ML-r2SCAN meta-GGA gives a (0001) slab of KLu2CuO4 [P-3m1] a specific surface energy of 0.86 J/m2.
ML-r2SCAN+rVV10 gives a (001) slab of C12H8P4In2 [P2_1/c] a specific surface energy of 0.18 J/m2.
ML-r2SCAN+rVV10 gives a (110) slab of Ta3In2Sb3At2Rh4Pb [P-43m] a specific surface energy of 1.19 J/m2.
ML-r2SCAN meta-GGA gives a (10-1) slab of Zn8MoS7O32 [C2] a specific surface energy of 0.42 J/m2.
ML-r2SCAN meta-GGA gives a (20-1) slab of Ca14Hf3Zr3S2N2 [C2/m] a specific surface energy of 0.64 J/m2.
ML-r2SCAN meta-GGA gives the (01-18) surface of Ge3Te2 [R-3m] a specific surface energy of 0.28 J/m2.
ML-r2SCAN+rVV10 gives a (010) slab of PtGaGeAs2 [Imm2] a specific surface energy of 0.92 J/m2.
ML-r2SCAN+rVV10 gives a (010) slab of magnesium orthostannate [Pnma] a specific surface energy of 1.32 J/m2.
ML-r2SCAN meta-GGA predicts that a (010) slab of NaAg3Al2 [Imma] has a specific surface energy of 0.88 J/m2.
ML-r2SCAN+rVV10 gives a (10-12) slab of K6Na3GaSb4 [P6_3/mmc] a specific surface energy of 0.42 J/m2.
ML-r2SCAN meta-GGA gives a (110) slab of AgAl2TaN4 [Pmn2_1] a specific surface energy of 1.50 J/m2.
ML-r2SCAN+rVV10 gives a (001) slab of CsLiZr2Ag2Se2S4 [I-4m2] a specific surface energy of 0.39 J/m2.
ML-r2SCAN meta-GGA gives the (110) surface of TlCuTe2 [I-42d] a specific surface energy of 0.27 J/m2.
ML-r2SCAN+rVV10 gives a (11-23) slab of Na2Pb2O3 [P-3m1] a specific surface energy of 0.42 J/m2.
ML-GGA-PBEsol predicts that a (010) slab of HfTl [Cmcm] has a specific surface energy of 0.91 J/m2.
ML-r2SCAN+rVV10 predicts that a (22-1) slab of Y2O2(SeO4) [C2/c] has a specific surface energy of 1.01 J/m2.
ML-r2SCAN meta-GGA gives a (010) slab of LiV2N3 [Cmcm] a specific surface energy of 0.72 J/m2.
ML-r2SCAN meta-GGA predicts that the (001) surface of Ba2PtO2 [I4/mmm] has a specific surface energy of 0.56 J/m2.
ML-r2SCAN+rVV10 predicts that a (210) slab of CaMgSn2GeSeS2 [P4/mmm] has a specific surface energy of 0.52 J/m2.
ML-r2SCAN+rVV10 predicts that a (110) slab of Mg4MnO5 [I4/m] has a specific surface energy of 1.44 J/m2.
ML-r2SCAN meta-GGA predicts that the (001) surface of Ba3Ta5O15 [P4/mbm] has a specific surface energy of 1.18 J/m2.
ML-r2SCAN+rVV10 gives the (1-10) surface of Mg6Ga3Cu2Sb3Au7 [P1] a specific surface energy of 1.00 J/m2.
ML-r2SCAN meta-GGA gives a (110) slab of Ca9V24BiPd15 [C2/m] a specific surface energy of 1.31 J/m2.
ML-r2SCAN meta-GGA predicts that a (10-1) slab of RbGdBeF6 [P2_1/m] has a specific surface energy of 0.43 J/m2.